A fitted model's guesses for possibly hypothetical materials

film of Li(110) on B-type pentoxide-structured Nb2O5(100); ML-r2SCAN+rVV10 (remark: this method failed a lab check); work of separation 2.42 J/m²
ScCu4Ag2Se6 in P-3m1, #164; ML-r²SCAN; phonon-limited resistivity at 300 K 69 μΩ cm
Mg8Be7Ga2Se18 in P-3; ML-r2SCAN+rVV10; predicted band gap 1.93 eV
amorphous Si0.6Ca0.4O1.6 on GaN; ML-r2SCAN with hybrid band edges (remark: a learned potential made the glass; this method failed a lab check); electron barrier 3.10 eV